Surrogate-model predictions

Bi₄Si₃O₁₂(110)/YAlO₃(100) by estimated r2SCAN+rVV10 => work of separation 1.4 J/m²
R-3m Bi4Se3(0001) on Fddd TiSi2(010) by estimated r2SCAN+rVV10 => work of separation 0.79 J/m²